# Estimates from a network trained on simulations

1. NbN (100)/SnO monolayer contact: ML-r2SCAN+rVV10 energy per unit area to separate the interface into unrelaxed slabs 1.2 J/m^2